Machine-learning estimates, not calculations

ML-predicted r2SCAN+rVV10 run on orthorhombic LaLuO3 (001) on a cubic BaF2 (110) substrate finished: work of separation = 0.96 J/m²
ML-predicted r2SCAN+rVV10 run on I4/mcm Zr2Ni(110) on P63/mmc Ho(0001) finished: work of separation = 3.13 J/m²
ML-predicted r2SCAN+rVV10 run on trigonal TiSe2 (0001) on an orthorhombic Sr2Ge (010) substrate (remark: this method failed a lab check: work of separation) finished: work of separation = 1.27 J/m²
ML-predicted r2SCAN+rVV10 run on tetragonal Nb4N5 (100) on a trigonal Ta2C (0001) substrate finished: work of separation = 3.88 J/m²